Estimates, from a fitted model

# ML-estimated enthalpy of formation [eV/atom]; ML-estimated volume per atom [Å³ per atom]; ML-estimated Debye temperature θ_D [kelvins]; ML-estimated bulk modulus B [GPa]; ML-estimated coefficient of thermal expansion [10⁻⁶/K]
F6GaMo [R-3] | -2.79 12.9 357 28 21.1
BiS0.29Se0.71I | -0.37 31 130 23 22.1
AlCu2Se3 | -0.58 21 244 71 9.3
Sc3.65Ge0.35 | -0.36 24 355 61 11.8
NaLiO [I4/mmm] | -1.74 11.0 628 61 25.6
Cd3Ce | -0.31 24 189 57 18.1
Fe6P5Ti2 | -0.75 12.0 543 180 11.8
B2EuRh2 | -0.68 14.6 318 140 8.4
Ba2H7Y | -0.64 15.0 316 38 14.0
Ba2F5Li | -3.92 15.6 313 58 24.5
Lu10Si6Ni19 | -0.70 14.9 339 130 11.5
HoNb5O16Ti | -3.05 12.4 480 160 5.4
HN3 [I4/mcm] | 0.42 10.9 275 10 47.5
O4STi | -2.23 12.7 402 34 14.9
BeNaNdO8P2 | -3.04 12.0 514 80 12.3
Na2O2Zn | -1.64 13.5 415 62 19.2
gallium dibromide | -1.05 32 130 12 27.4
Mg17Mo2 | 0.02 22 353 48 20.3
Cu5Mg | -0.07 13.0 328 110 16.9
AlCaClO4Si | -3.24 12.6 599 100 9.7
Sr2TlBr5 | -2.03 34 144 20 27.7
ErOF | -4.23 12.8 402 150 12.6
Zn0.8Pb0.2O1.968 | -1.05 11.5 391 130 11.5
K2SiBr6 | -1.44 31 141 14 38.9
Hf14Te51 | -0.66 30 170 36 12.8
F3KLi2 | -3.14 12.0 486 47 32.5
Li1.2Y0.16Nb0.84Cl6 | -1.68 24 209 14 31.3
lanthanum difluoride | -3.91 16.8 312 80 15.6
trisodium phosphate | -2.51 12.4 481 55 22.1
Sr4Sb6S13 | -1.03 26 223 30 16.0
Rb3CeZrBr3F19 | -2.46 17.7 174 16 30.9
Zr3Al1.4Ga0.6 | -0.55 20 344 110 10.2